Approximate values: calculated results with some random noise added.

Q: What is the approximate r²SCAN+rVV10 with HSE06 band edges hole barrier from the lower sheet into the upper for MoSe₂/TeO₂ bilayer (remark: this method failed a lab check: barrier for holes)? A: -1.05 eV.
As for diffusion of yttrium-site gallium via yttrium vacancies in yttrium oxyfluoride (No. 166, rhombohedral, triply negative), the migration barrier (within the (0 0 1) plane) with approximate DFT-r2SCAN comes out at about 2.9 eV.
The approximate DFT-HSE06 data give the binding energy (positive if they attract) (between neutral defects) for the Be_Ga–Beᵢ pair in wurtzite gallium nitride as 4.7 eV.
The approximate DFT-HSE06 functional places the binding energy (positive if they attract) (between neutral defects) for Cu on Zn's site next to Si on Zn's site in wurtzite ZnO (P63mc) at 1.06 eV.
For the Hᵢ–Hᵢ pair in α-tin monoxide, approximate DFT-r2SCAN gives the binding energy (positive if they attract) (H_i(+1) + H_i(+1) → H_i–H_i(+2)) as 0.3 eV.
The approximate r²SCAN+rVV10 with HSE06 band edges data give the valence offset (film less substrate) for I41/amd HfSiO4(100) on Fm-3m CaF2(111) as 1.3 eV.
Density functional theory with approximate r²SCAN+rVV10 with HSE06 band edges puts the electron barrier from the lower sheet into the upper for HfSSe/WSSe bilayer at -1.51 eV.
As for a cubic LiGa(111)/hexagonal WS₂(0001) stack (remark: this method failed a lab check: work of separation), the work of separation with approximate r²SCAN+rVV10 comes out at 0.52 J/m².
This section concerns the crystalline Mo₃WN₄/a-Al₂O₃ interface, with 2 interfacial O atoms per nm² (remark: a learned potential made the glass), whose unrelaxed work of separation in approximate DFT-r2SCAN is about 3.23 J/m².
